Surrogate-model predictions for known or invented materials

Compound, Space group, Functional, Rms Fermi velocity [×10⁵ m/s]
YCuZn, "Pnma, orthorhombic", ML-r²SCAN, 4.2
Ti₂Cd₂B₃C₂, "Cmcm, orthorhombic", ML-r²SCAN, 5.3
Y₂Au₉Al, "P4/mmm, tetragonal", ML-r²SCAN, 7.1
Sr₈Sb₅Ba, "I4̄, tetragonal", ML-r2SCAN+rVV10, 2.2
TbCo4P2, P42/mnm, ML-r²SCAN, 2.2
Ni₂Ir, "Cmcm, orthorhombic", ML-r²SCAN, 2.9
Cs₅Fe₃F₁₂, "C2/m, monoclinic", ML-r²SCAN, 0.57
Sc2Cu2Zr3Nb, Cm, ML-r²SCAN, 2.3
Ba₂ScHfSe₆, "Fm3̄m, cubic", ML-r2SCAN+rVV10, 3.7
Sr₃Pd₄Sb₄, "I4̄3m, cubic", ML-r²SCAN, 4.6
Ba3RhGe3, C2/m, ML-r²SCAN, 3.3
Sc₃Au₂In, "Cmmm, orthorhombic", ML-r²SCAN, 4.5
AgAl4SnSe8, R3m, ML-r2SCAN+rVV10, 3.9
Mg₂Ir₅GaC₂, "P4/mbm, tetragonal", ML-r²SCAN, 5.7
Sc3PdRh2Ga3, P-62m, ML-r²SCAN, 3.9
AlSn₅HgBi₆, "P3m1, trigonal", ML-r2SCAN+rVV10, 5.9
PuGa, Immm, ML-r²SCAN, 2.0
CaBeHo, "P4/mmm, tetragonal", ML-r²SCAN, 3.6
LaRh₆SiSb₃, "P4/mbm, tetragonal", ML-r²SCAN, 3.4
HoMg₆Cu, "Amm2, orthorhombic", ML-r²SCAN, 5.8
Mo2Ta4Ge3C3, Cm, ML-r²SCAN, 5.0
Y₃Zn₃Cd₂Ni₂Sn₄, "P3m1, trigonal", ML-r²SCAN, 5.1
RbFe4N2, R-3m, ML-r²SCAN, 2.4
Ru₇RhGe₁₂, "P2₁2₁2, orthorhombic", ML-r²SCAN, 2.4